Surrogate-model predictions

Calculations on Zn on the Y sublattice next to Si at a site normally held by Y in bixbyite Y2O3 with ML-estimated HSE06 yield a binding energy (positive if they attract) (between neutral defects) of 4.7 eV.